Machine-learning estimates for known or invented materials (not first-principles results).

Calculations on Mn4O(PO4)2 (P21/c) with ML-r2SCAN+U yield an average electron effective mass of 0.5 m₀.

With ML-r2SCAN, we obtain for Al2LaSc (Cmcm, No. 63) an intrinsic resistivity at 300 K of 60 μΩ·cm.

With ML-HSE06, we obtain for Ag3CuBa4 (Pmm2, No. 25) an estimated bandgap of 0.0 eV.

Calculations on the (1 0 0) surface plane of LaCuMg (F-43m, No. 216) with ML-r2SCAN yield a WF of 3.1 eV.